Approximate values: calculated results with some random noise added.

For V$_\text{O}$-mediated N$_\text{O}$ diffusion in rutile TiO$_2$ (q=+1) (remark: The test that the top is a first-order saddle didn't settle), we find the approximate HSE06 highest saddle-point energy for solute jumps to be about 1.36 eV.
Question: For a Zn antisite on the Ga site in ZnGaInO$_4$ (No. 10, chemically ordered alloy), what is the E$_c$ − ε(+/0) in approximate HSE06? Answer: 2.8 eV.
For the n-SBH of the CoSi$_2$ (110)/Mg$_2$V$_2$O$_7$ (001) contact (remark: this method failed a lab check: a barrier's change between two metals on one substrate), approximate r2SCAN+rVV10 with HSE06 band edges yields 0.90 eV.
When a N-on-O substitution neighboring the H interstitial in monoclinic HfO$_2$ (No. 14) is treated with approximate HSE06, the E$_c$ − ε(0/2-) is 1.03 eV.
The predicted separation work for Pd$_4$S (100)/CaNb$_2$O$_6$ (100) (remark: this method failed a lab check: work of separation), using approximate r2SCAN+rVV10, is about 1.37 J/m².
Density functional theory with approximate r²SCAN puts the highest saddle-point energy for solute jumps for Se migration by the vacancy mechanism in SiC (P63mc, 4H, on Si's site, paired with a vacancy of Si, charge -2) at about 4.75 eV.
Note on a substitutional Ga atom neighboring the Ni interstitial in Si-I (remark: at or just beyond a band edge in HSE06): ε(+/0) − E$_v$ with approximate HSE06 is 0.06 eV.
For cubic ZrO$_2$ (110) on top of Li$_2$ZrF$_6$ (10$\bar{1}$0), approximate r2SCAN+rVV10 with HSE06 band edges gives the valence band offset (ZrO$_2$ relative to Li$_2$ZrF$_6$) as 3.66 eV.
The E$_{seg}$ (relative to bulk Si$_{0.5}$Ge$_{0.5}$) for In_Ge or In_Si at the Si$_{0.5}$Ge$_{0.5}$/Ge(001) heterointerface (incorporated dose: 1.55x10^14 at/cm2) (remark: the alloy is an ordered stand-in), according to approximate r²SCAN, is -0.2 eV.
Evaluating the metastable ε(-/2-) − E$_v$ for an Al-on-Zn substitution neighboring a vacancy on the Ga sublattice in ZnGaInO$_4$ (No. 10, chemically ordered alloy) (remark: Al_Zn–v_Ga(-2) can rearrange into a lower defect; Al_Zn–v_Ga can rearrange into a lower defect) with approximate HSE06 gives 1.43 eV.
Modelling a F-on-O substitution neighboring a Ge-on-Zr substitution in monoclinic ZrO$_2$ with approximate HSE06, one finds that the E$_{bind}$ (energy cost of separating the pair) for neutral defects is 1.79 eV.
For the monovacancy formation energy for V$_\text{Au}$-mediated Mg$_\text{Au}$ diffusion in fcc Au, the approximate r²SCAN value is about 0.48 eV.
Evaluating the E$_{bind}$ (energy cost of separating the pair) for (C$_\text{O}$-Cu$_\text{i}$) (q = +7) formed from C$_\text{O}$ (q = +6) + Cu$_\text{i}$ (q = +1) for a C-on-O substitution neighboring the Cu interstitial in monoclinic HfO$_2$ (No. 14) (remark: C_O–Cu_i(+7) may not be converged; the host may rearrange around C_O(+6); C_O(+6) may not be converged; a level of C_O–Cu_i may be missing) with approximate PBE0 gives -0.24 eV.
For B replacing Al or In at the interface of In$_{0.5}$Al$_{0.5}$As grown on InP(001) (incorporated dose: 1.43x10^14 at/cm2), the E$_{seg}$ (relative to bulk In$_{0.5}$Al$_{0.5}$As) expected from approximate HSE06 is -0.2 eV.
The entry for a vacancy on the O sublattice neighboring the H interstitial in alpha-Al$_2$O$_3$ records the approximate r²SCAN metastable ε(-/2-) − E$_v$ as about 7.0 eV.
For Li on Zn's site next to N on O's site in wurtzite ZnO (P63mc) (remark: the host may rearrange around Li_Zn–N_O(+4); the host may rearrange around Li_Zn–N_O(+2)), the ε(4+/2+) − E$_v$ at the approximate PBE0 level of theory is 0.82 eV.
With approximate HSE06, the E$_{seg}$ (relative to bulk In$_{0.25}$Ga$_{0.75}$N) for B replacing Ga or In at the interface of In$_{0.25}$Ga$_{0.75}$N grown on GaN(0001) (incorporated dose: 2.85x10^14 at/cm2) is about -0.02 eV.
